Properties predicted by machine learning for materials that may not exist.

| formula | method | remark | result |
|---|---|---|---|
| In0.375Ga0.625As/Al0.4375Ga0.5625As0.9375Sb0.0625 on GaAs(001) | ML-HSE06 + spin-orbit coupling | this method failed a lab check | conduction-band offset (Al₀.₄₃₇₅Ga₀.₅₆₂₅As₀.₉₃₇₅Sb₀.₀₆₂₅ minus In₀.₃₇₅Ga₀.₆₂₅As) 0.7 eV |
| AlGaAs (Al fraction 0.3125)–InAsP (P fraction 0.9375) heterointerface, (110) orientation, at the in-plane lattice constant of InP | ML-HSE06 + spin-orbit coupling | this method failed a lab check | conduction-band offset (InAs₀.₀₆₂₅P₀.₉₃₇₅ minus Al₀.₃₁₂₅Ga₀.₆₈₇₅As) 0.0 eV |